Estimates from a network trained on simulations for possibly hypothetical materials.

Calculations on Ga2SnSe3 [#164] with ML-r2SCAN+rVV10 yield a crystallographic density Dx of 5.29 g/cc. Calculations on Hf5FeNi4 [#123] with ML-r2SCAN meta-GGA yield a largest magnetic moment from the spin density integrated over an atomic sphere of 1.48 μB. Calculations on Rh5MoCr4 [#123] with ML-r2SCAN meta-GGA yield a C33 of 328 GPa. Calculations on La8Ho6Ga3Co6Ag2Ir [#123] with ML-r2SCAN meta-GGA yield a lowest plasmon energy of 12.1 eV.